According to ML-r2SCAN+rVV10 with HSE06 band edges, InGaAs$_2$(001) [P-4m2] [zincblende (100)]/SrMg$_2$N$_2$(0001) [P-3m1], lattice match 2 has a valence-band offset (InGaAs$_2$ minus SrMg$_2$N$_2$) of 0.7 eV. According to ML-r2SCAN+rVV10 with HSE06 band edges, CaCd$_2$Sb$_2$(0001) [P-3m1]/BaAl$_2$O$_4$(0001) [P6$_3$22] has a valence-band offset (CaCd$_2$Sb$_2$ minus BaAl$_2$O$_4$) of 3.8 eV. At the ML-r2SCAN+rVV10 with HSE06 band edges level, Pr$_2$O$_2$Se(0001) [P-3m1]/BaSnO$_3$(100) [Pm-3m] (remark: 4f levels left out) shows a valence-band offset (Pr$_2$O$_2$Se minus BaSnO$_3$) of 2.0 eV. According to ML-r2SCAN+rVV10 with HSE06 band edges, BaCu$_2$S$_2$(100) [Pnma]/BaO$_2$(001) [I4/mmm] has a valence-band offset (BaCu$_2$S$_2$ minus BaO$_2$) of 2.0 eV. At the ML-r2SCAN+rVV10 with HSE06 band edges level, Pnma YF3(010) on P-3m1 SrMg2Sb2(0001) shows a valence-band offset (YF$_3$ minus SrMg$_2$Sb$_2$) of -7.1 eV. At the ML-r2SCAN+rVV10 with HSE06 band edges level, LaInO$_3$(110) [Pnma]/Ag$_2$BaS$_2$(10-11) [P-3m1] shows a valence-band offset (LaInO$_3$ minus Ag$_2$BaS$_2$) of -1.5 eV. At the ML-r2SCAN+rVV10 with HSE06 band edges level, Fm-3m NaBr(100) on R-3m RbSmSe2(0001) (remark: 4f levels left out) shows a valence-band offset (NaBr minus RbSmSe$_2$) of -4.4 eV. At the ML-r2SCAN+rVV10 with HSE06 band edges level, Cmc21 Si2N2O(010) on P42/mnm SnO2(100) shows a valence-band offset (Si$_2$N$_2$O minus SnO$_2$) of 1.5 eV. According to ML-r2SCAN+rVV10 with HSE06 band edges, IrSb$_3$(110) [Im-3]/GaP(110) [F-43m] has a valence-band offset (IrSb$_3$ minus GaP) of 0.9 eV. At the ML-r2SCAN+rVV10 with HSE06 band edges level, PtAs$_2$(110) [Pa-3]/InAs(110) [F-43m] shows a valence-band offset (PtAs$_2$ minus InAs) of 0.2 eV. At the ML-r2SCAN+rVV10 with HSE06 band edges level, Ag$_2$BaGeS$_4$(001) [I-42m]/BaSnO$_3$(100) [Pm-3m], lattice match 2 shows a valence-band offset (Ag$_2$BaGeS$_4$ minus BaSnO$_3$) of 2.2 eV. According to ML-r2SCAN+rVV10 with HSE06 band edges, Al$_2$TiO$_5$(010) [Cmcm]/NiPS$_3$(001) [C2/m] has a valence-band offset (Al$_2$TiO$_5$ minus NiPS$_3$) of -2.4 eV. According to ML-r2SCAN+rVV10 with HSE06 band edges, Cu$_2$HgGeS$_4$(001) [I-42m]/ZrGeTe$_4$(010) [Cmc2$_1$] has a valence-band offset (Cu$_2$HgGeS$_4$ minus ZrGeTe$_4$) of -0.4 eV. According to ML-r2SCAN+rVV10 with HSE06 band edges, MgGeAs$_2$(101) [I-42d]/RuAl$_2$(001) [Fddd] has a valence-band offset (MgGeAs$_2$ minus RuAl$_2$) of -0.8 eV. According to ML-r2SCAN+rVV10 with HSE06 band edges, P-3m1 MgI2(0001) on P21/m PbTi3O7(001) has a valence-band offset (MgI$_2$ minus PbTi$_3$O$_7$) of 0.1 eV. At the ML-r2SCAN+rVV10 with HSE06 band edges level, Fm-3m SrS(100) on R-3 CaPdF6(01-12) shows a valence-band offset (SrS minus CaPdF$_6$) of 3.2 eV.